{"formula": "interface of β-(Al0.625Ga0.375)2O3 with β-Al0.5In0.25Ga1.25O3 (substrate: β-Al1.25Ga0.75O3(010))", "xc": "an ML model of a dielectric-dependent hybrid + spin-orbit coupling", "remark": "this method failed a lab check", "conduction band lineup (β-Al0.5In0.25Ga1.25O3 measured from β-Al1.25Ga0.75O3) [eV]": -1.2}
{"formula": "interface of KTaO3 with K0.5Ag0.5Ta0.75Sb0.25O3 (substrate: YScO3(001))", "xc": "an ML model of a dielectric-dependent hybrid + spin-orbit coupling", "remark": "this method failed a lab check", "conduction band lineup (K0.5Ag0.5Ta0.75Sb0.25O3 measured from KTaO3) [eV]": 0.2}
{"formula": "KTa0.25Nb0.75O3/Ba0.5Sr0.5Zr0.25Ti0.75O3 on SrHf0.5Ti0.5O3(001)", "xc": "an ML model of a dielectric-dependent hybrid + spin-orbit coupling", "remark": "this method failed a lab check", "conduction band lineup (Ba0.5Sr0.5Zr0.25Ti0.75O3 measured from KTa0.25Nb0.75O3) [eV]": 0.5}
{"formula": "interface of K0.5Ag0.5Ta0.75Nb0.25O3 with BiAl0.25Y0.75O3 (substrate: KTa0.25Nb0.75O3(001))", "xc": "an ML model of a dielectric-dependent hybrid + spin-orbit coupling", "remark": "this method failed a lab check", "conduction band lineup (BiAl0.25Y0.75O3 measured from K0.5Ag0.5Ta0.75Nb0.25O3) [eV]": 1.1}